Surrogate-model predictions

Formula & Space group & Case & Functional & Migration barrier [eV] \\
\hline
ZnTe & F-43m & H migration by the interstitial mechanism, zinc-blende, charge +1 & surrogate r2SCAN & 0.51 \\
tetragonal HfSiO₄ (hafnium(IV) silicate) & I4₁/amd & interstitial zinc (Znᵢ) diffusion, zircon-type, 1+ charge state & ML-r2SCAN & 0.17 \\
cubic CaF₂ (calcium difluoride) & Fm3̄m & diffusion of fluorine-site silicon via fluorine vacancies, fluorite-type, 6+ charge state & surrogate r2SCAN & 2.87 \\
rhombohedral LaAlO₃ (lanthanum aluminum oxide) & R3̄c & interstitial arsenic (Asᵢ) diffusion, rhombohedral, 1+ charge state & estimated r2SCAN & 1.43 \\
cubic Ge (germanium) & Fd3̄m & interstitial magnesium (Mgᵢ) diffusion, diamond-cubic, neutral charge state & ML-r2SCAN & 1.14 \\
monoclinic Al₂O₃ (aluminium oxide) & C2/m & diffusion of aluminum-site iron via aluminum vacancies, θ-phase, 2- charge state & ML-HSE06 & 2.72 \\
hexagonal SiC (carborundum) & P6₃mc & diffusion of carbon-site vanadium via carbon vacancies, 4H, 1- charge state & estimated HSE06 & 4.54 \\
cubic C (carbon) & Fd3̄m & interstitial silver (Agᵢ) diffusion, diamond-cubic, 1+ charge state & ML-r2SCAN & 0.73 \\
tetragonal ZrO₂ (zirconium oxide) & P4₂/nmc & diffusion of oxygen-site sulfur via oxygen vacancies, tetragonal, 2+ charge state & surrogate r2SCAN & 1.58 \\
cubic ZnSe (zinc monoselenide) & F4̄3m & interstitial molybdenum (Moᵢ) diffusion, zinc-blende, 2+ charge state & ML-predicted r2SCAN & 0.97 \\
In2O3 & Ia-3 & Re migration by the interstitial mechanism, bixbyite, charge +3 & ML-estimated HSE06 & 1.88 \\
LiTaO3 & R3c & Mn migration by the interstitial mechanism, rhombohedral, charge +2 & estimated HSE06 & 1.58 \\
cubic Si (elemental silicon) & Fd3̄m & diffusion of silicon-site boron via silicon vacancies, diamond-cubic, 1+ charge state & ML-HSE06 & 1.87 \\
monoclinic InGaZnO₄ (indium gallium zinc oxide) & P2/m & interstitial iron (Feᵢ) diffusion, ordered crystalline, neutral charge state & ML-r2SCAN & 0.59 \\
tetragonal ZrSiO₄ (zirconium(IV) silicate) & I4₁/amd & interstitial titanium (Tiᵢ) diffusion, zircon-type, 1+ charge state & ML-predicted r2SCAN & 0.64 \\
hexagonal Si₃N₄ (trisilicon tetranitride) & P6₃/m & interstitial gallium (Gaᵢ) diffusion, β-phase, 1- charge state & surrogate HSE06 & 0.24 \\
cubic ZrN (zirconium(III) nitride) & Fm3̄m & diffusion of zirconium-site antimony via zirconium vacancies, rock-salt & ML-r2SCAN & 3.41 \\
cubic CdTe (cadmium(II) telluride) & F4̄3m & diffusion of cadmium-site beryllium via cadmium vacancies, zinc-blende, 2- charge state & ML-HSE06 & 1.63 \\
cubic AlAs (aluminium arsenide) & F4̄3m & interstitial gallium (Gaᵢ) diffusion, zinc-blende, neutral charge state & surrogate HSE06 & 1.21 \\